* monoclinic K3Sr6Cr3As2Se6O36 in C2/m: ML-DFT-r2SCAN average electron effective mass 15.7 m₀
* hexagonal SrZnOS in P63mc: ML-DFT-r2SCAN static dielectric constant ε_0 9.9